Surrogate-model predictions

According to ML-r2SCAN+rVV10, Sr (0001) [P6_3/mmc]/MgTi2O5 (001) [Cmcm] (remark: this method failed a lab check: work of separation) has a separation work of 1.7 J/m².
At the ML-r2SCAN+rVV10 level, TaIrTe4 (001) [Pmn2_1]/ThN (111) [Fm-3m] shows a separation work of 1.9 J/m².
According to ML-r2SCAN+rVV10, PtSn (10-11) [P6_3/mmc]/Pd3Te2 (110) [Cmcm] has a separation work of 2.2 J/m².
At the ML-r2SCAN+rVV10 level, Fm-3m Rb2Se(111) on Fdd2 PdF4(100) shows a separation work of 1.8 J/m².
At the ML-r2SCAN+rVV10 level, Fd-3m TiW(111) [bcc (111)] on Pm-3m TbMg(110) shows a separation work of 3 J/m².
According to ML-r2SCAN+rVV10, Fd-3m C(110) on I-42d CuAlTe2(110) has a separation work of 2.1 J/m².
According to ML-r2SCAN+rVV10, NiSi (001) [Pnma]/NbB (010) [Cmcm] has a separation work of 4.2 J/m².
According to ML-r2SCAN+rVV10, CaZn2P2 (0001) [P-3m1]/BaZnO2 (10-10) [P3_121] has a separation work of 1.1 J/m².
According to ML-r2SCAN+rVV10, Pmmn TaNi3(001) on P63/mmc Ti2GaN(0001) has a separation work of 5.3 J/m².
At the ML-r2SCAN+rVV10 level, Pbcn FeAl3Si2(001) on F-43m AlSb(110) (remark: this method failed a lab check: work of separation) shows a separation work of 1.5 J/m².
According to ML-r2SCAN+rVV10, P-3m1 CaI2(0001) on F-43m SiC(110) has a separation work of 0.2 J/m².
According to ML-r2SCAN+rVV10, Fm-3m HfB12(100) on P-43m Cu3VS4(110) (remark: this method failed a lab check: work of separation) has a separation work of 1.3 J/m².
According to ML-r2SCAN+rVV10, Mg2PN3 (100) [Cmc2_1]/Ta2O5 (100) [C2/c] has a separation work of 2.5 J/m².
According to ML-r2SCAN+rVV10, Zr (10-11) [P6_3/mmc]/WN (0001) [P-6m2] has a separation work of 5.6 J/m².
At the ML-r2SCAN+rVV10 level, RuAl (100) [Pm-3m]/Ti4O5 (001) [I4/m] shows a separation work of 4.1 J/m².
At the ML-r2SCAN+rVV10 level, ScPt3 (100) [Pm-3m]/Al (110) [Fm-3m] shows a separation work of 4.3 J/m².